Machine-learning estimates, not calculations

TiO2 (P42/mnm), +2 state of interstitial Hf, rutile by ML-estimated r2SCAN → migration energy 1.78 eV
zinc-blende ZnTe, Al_Zn-Cu_i pair by ML-HSE06 → complex binding energy, Al_Zn(+1) + Cu_i(+1) → Al_Zn–Cu_i(+2) -0.24 eV